Rough figures, taken from calculations and perturbed at random

With approximate HSE06, we obtain for H atom at an interstitial site with charge -1 in Al2O3 (θ-phase) a hopping barrier for long-range diffusion (along [0 1 0]) of 0.96 eV.
With approximate HSE06, we obtain for a nearest-neighbor pair of a Cu atom at an interstitial site and a Ga atom occupying a Si site in alpha-quartz SiO2 [P3221] a pair binding energy for a Fermi level at the valence band's top of 0.8 eV.